formula & symmetry & case & theory & remark & result \\
\hline
cesium orthoarsenate & Pnma, no. 62 & - & ML-r²SCAN & - & constant-volume specific heat capacity at 298 K 0.311 J/g·K \\
HgGa₄As₄S & R3m, no. 160 & - & ML-r2SCAN, of the electrons alone, at long wavelengths & - & linear birefringence 0.133 \\
Cu₂MgSiO₄ & I4̄2m, no. 121 & substitutional As on the Si site & ML-r2SCAN with HSE06 band edges & further charges may be stable & trap depth Ec − Et (+/0) 0.93 eV \\
CsAgSc₂S₄ & Cmcm, no. 63 & - & ML-r2SCAN + SOC & - & valence-band spin splitting 0.00 meV \\
TcAu₂Ag₉ & P4/mmm, no. 123 & - & ML-r²SCAN & - & ħω_p,min 4.06 eV \\
La₂ZnInSe₅ & Cmc2₁, no. 36 & - & ML-r2SCAN+rVV10 & - & cohesive energy 4.46 eV per atom \\
calcium pyroarsenate & I4mm, no. 107 & evaluated at temperature T = 300 K & ML-r²SCAN & - & volumetric heat capacity at constant volume 2.52 MJ/(m³ K) \\
PbFe₂F₈ & C2/m, no. 12 & - & ML-r2SCAN+U+rVV10 shifted to the HSE06 gap & - & constringence 30.2 \\